amorphous Sb52Y27Ti21 oxide by ML-DFT (r2SCAN) (remark: a learned potential made the glass) -> formation energy E_f -2.53 eV/atom
non-crystalline Se₆₇Ge₁₇Sb₁₃Ga₃ by ML-r²SCAN+D3 (remark: a learned potential made the glass) -> formation energy E_f -0.19 eV/atom
amorphous Si49Al43Ti8 oxynitride with 32% N by ML-DFT (r2SCAN) (remark: a learned potential made the glass) -> formation energy E_f -2.35 eV/atom
non-crystalline Se₈₉Ge₁₁ by ML-r²SCAN+D3 (remark: a learned potential made the glass) -> formation energy E_f 0.00 eV/atom
non-crystalline La₂O₃–Al₂O₃–SiO₂ (49.5 mol% La₂O₃, 41 mol% Al₂O₃, 9.5 mol% SiO₂) by ML-DFT (r2SCAN) (remark: a learned potential made the glass) -> formation energy E_f -3.41 eV/atom
non-crystalline SiO₂–TiO₂–SrO (65 mol% SiO₂, 22 mol% TiO₂, 13 mol% SrO) by ML-DFT (r2SCAN) (remark: a learned potential made the glass) -> formation energy E_f -3.03 eV/atom
non-crystalline Sb₅₀Te₂₄S₂₀Si₆ by ML-r²SCAN+D3 (remark: a learned potential made the glass) -> formation energy E_f -0.08 eV/atom
non-crystalline Ge₃₃Se₃₂Si₁₆As₁₂S₇ by ML-r²SCAN+D3 (remark: a learned potential made the glass) -> formation energy E_f -0.10 eV/atom
non-crystalline S₈₆As₁₄ by ML-r²SCAN+D3 (remark: a learned potential made the glass) -> formation energy E_f 0.02 eV/atom
non-crystalline TiO₂–TeO₂–SrO (41 mol% TiO₂, 33 mol% TeO₂, 26 mol% SrO) by ML-DFT (r2SCAN) (remark: a learned potential made the glass) -> formation energy E_f -2.49 eV/atom
amorphous Sb15Si26Se31S28 by ML-r²SCAN+D3 (remark: a learned potential made the glass) -> formation energy E_f -0.40 eV/atom
non-crystalline Te₇₅Ga₁₃S₁₂ by ML-r²SCAN+D3 (remark: a learned potential made the glass) -> formation energy E_f -0.07 eV/atom
non-crystalline Y₂O₃–SiO₂–MgO (36.1 mol% Y₂O₃, 38.1 mol% SiO₂, 25.9 mol% MgO) by ML-DFT (r2SCAN) (remark: a learned potential made the glass) -> formation energy E_f -3.40 eV/atom
non-crystalline Si₀.₅₅Sr₀.₃₅Ta₀.₁O₁.₅₅N₀.₁ by ML-DFT (r2SCAN) (remark: a learned potential made the glass) -> formation energy E_f -2.96 eV/atom
amorphous Ga20Sb20Si8Te45Se7 by ML-r²SCAN+D3 (remark: a learned potential made the glass) -> formation energy E_f -0.15 eV/atom
non-crystalline SiO₂-TiO₂ (molar ratio 85:15) by ML-DFT (r2SCAN) (remark: a learned potential made the glass) -> formation energy E_f -2.94 eV/atom
non-crystalline Se₄₀S₃₇Sb₂₃ by ML-r²SCAN+D3 (remark: a learned potential made the glass) -> formation energy E_f -0.03 eV/atom
non-crystalline Te₆₉Ge₂₆Ga₅ by ML-r²SCAN+D3 (remark: a learned potential made the glass) -> formation energy E_f 0.03 eV/atom
amorphous Si75Sr22Y3 oxynitride with 6% N by ML-DFT (r2SCAN) (remark: a learned potential made the glass) -> formation energy E_f -2.91 eV/atom
amorphous As72Mg28 oxide by ML-DFT (r2SCAN) (remark: a learned potential made the glass) -> formation energy E_f -2.14 eV/atom
non-crystalline Te₆₅Ga₂₀Sb₁₅ by ML-r²SCAN+D3 (remark: a learned potential made the glass) -> formation energy E_f -0.13 eV/atom
non-crystalline SiO₂–Y₂O₃–Sc₂O₃–TiO₂ (71.9 mol% SiO₂, 12.6 mol% Y₂O₃, 7.2 mol% Sc₂O₃, 8.4 mol% TiO₂) by ML-DFT (r2SCAN) (remark: a learned potential made the glass) -> formation energy E_f -3.20 eV/atom
amorphous Al71As29 oxide by ML-DFT (r2SCAN) (remark: a learned potential made the glass) -> formation energy E_f -2.78 eV/atom
non-crystalline SiO₂–Y₂O₃ (70.1 mol% SiO₂, 29.9 mol% Y₂O₃) by ML-DFT (r2SCAN) (remark: a learned potential made the glass) -> formation energy E_f -3.34 eV/atom